Surrogate-model predictions

Calculations on interstitial Ti (Ti_i) diffusion in wurtzite aluminum nitride (+3 charge state) with surrogate HSE yield a migration barrier of 2.17 eV.

Calculations on the Li-N pair (Li_i–N_O) in tetragonal germanium dioxide with ML-predicted HSE yield a binding energy for N_O^{0} + Li_i^{+1} → (N_O-Li_i)^{+1} (isolated defects minus complex) of 0.01 eV.

Calculations on the O-C pair (O_i–C_O) in bixbyite indium oxide (Ia-3, No. 206) with surrogate HSE yield a binding energy for Fermi energy at the conduction band edge (isolated defects minus complex) of 3.56 eV.

Calculations on Mn on Ga's site next to interstitial Co in wurtzite GaN (P63mc) with estimated HSE (remark: shallow levels aren't counted) yield a (+2/+1) charge transition level below the CBM of 2.22 eV.

Calculations on the H-Ga pair (H_i–Ga_O) in hexagonal lanthanum oxide with estimated HSE (remark: shallow levels aren't counted) yield a (+4/+2) charge transition level above the VBM of 2.48 eV.

With ML-predicted HSE, we obtain for the vacancy-P pair (Va_Ga–P_Zn) in IGZO (InGaZnO4) (P2/m, No. 10) (ordered alloy structure) (remark: shallow levels aren't counted) a (+2/+1) charge transition level above the VBM of 0.69 eV.

Calculations on interstitial Se (Se_i) diffusion in θ-alumina (neutral) with ML-predicted r²SCAN yield a migration barrier of 0.24 eV.

Calculations on P on O's site next to interstitial F in monoclinic HfO2 (P21/c) with ML-predicted HSE (remark: shallow levels aren't counted) yield a (+2/0) charge transition level above the VBM of 2.65 eV.

Calculations on Ca on C's site next to interstitial O in C (Fd-3m) with ML-estimated HSE (remark: shallow levels aren't counted) yield a (+1/0) charge transition level above the VBM of 1.29 eV.

Calculations on the vacancy-Al pair (Va_Si–Al_Si) in α-quartz silica (P3221, No. 154) with ML-HSE yield a binding energy for Al_Si^{-1} + Va_Si^{-4} → (Al_Si-Va_Si)^{-5} (isolated defects minus complex) of -2.17 eV.

With ML-estimated HSE, we obtain for the H-Sn pair (H_i–Sn_Si) in 4H-silicon carbide a binding energy for Sn_Si^{0} + H_i^{-1} → (Sn_Si-H_i)^{-1} (isolated defects minus complex) of 0.14 eV.

With surrogate HSE, we obtain for vanadium migration by the interstitial mechanism in Sc2O3 (Ia-3) (bixbyite, charge +5) a migration barrier of 1.97 eV.